Machine-learning estimates, not calculations

At the ML-estimated r2SCAN+rVV10 level, Fm-3m Cu(110) on R-3m Ca2AsI(0001) (remark: this method failed a lab check: work of separation) shows a work of separation of 0.41 J/m².